Surrogate-model predictions.

## Ti3V2W(PO4)6 [R3]
ML-r2SCAN+U results
widest phonon gap: 187 cm-1

## AgCd2InSe4 [I-42m], neutral silver-site vacancy, under silver-rich conditions
ML-r2SCAN+rVV10 results
unrelaxed formation energy: 1.15 eV

## AcLa2Bi3Ir3O15 [Cmmm]
ML-r2SCAN+rVV10 results
size of the spin polarisation at Fermi level: 5.6 %

## ZnPb2O5 [Cmcm]
ML-HSE06 results
birefringence: 0.124

## Nb2CrCo3 [R-3m]
ML-r2SCAN results
elastic constant (C44): 69.0 GPa

## Ir8PtAs2 [C2/m]
ML-r2SCAN results
colour CIELAB (L*): 84.8

## Rb3GaHgH6N3O14 [P21/c]
ML-r2SCAN results
minimum lattice thermal conductivity: 0.647 W/(m K)

## Li6Sr3Nb2O11 [Pmma]
ML-HSE06 results
birefringence: 0.040